Estimated by a model fitted to DFT

| Formula | Case | Functional | Reaction energy gain for Sc_Zr(-1) + N_i(-2) → Sc_Zr–N_i(-3) [eV] |
|---|---|---|---|
| m-ZrO2 | Sc on Zr's site next to interstitial N | ML-predicted HSE06 | -0.29 |